Approximate values: calculated results with some random noise added.

Using approximate r2SCAN meta-GGA, we find that the solute segregation energy ΔE_seg referenced to a bulk-like site in Ge for Se in place of Ge or Si at the interface of Si0.5Ge0.5 on Ge(001) (1.55×10¹⁴ per cm²) (remark: the alloy is an ordered stand-in) is about -0.11 eV.
The value we adopt for the approximate r2SCAN meta-GGA ΔE_seg (Si₀.₅Ge₀.₅ bulk → interface) of lead occupying Ge or Si lattice sites at the interface of Si₀.₅Ge₀.₅ on (111)-oriented silicon (2D concentration of 0.65×10¹⁴ atoms per cm²) (remark: the alloy is an ordered stand-in) is about -0.14 eV.
If you need the ΔE_seg (In₀.₅Ga₀.₅P bulk → interface) for interfacial S occupying As or P lattice sites in the In₀.₅Ga₀.₅P/GaAs(001) heterostructure (2D concentration of 1.56×10¹⁴ atoms per cm²), approximate r2SCAN meta-GGA gives 0.0 eV.
We report the approximate r2SCAN meta-GGA ΔE_seg (In₀.₅Ga₀.₅P bulk → interface) for H as an interstitial at the interface of In0.5Ga0.5P on GaAs(001) (1.56×10¹⁴ per cm²) as 0.09 eV.
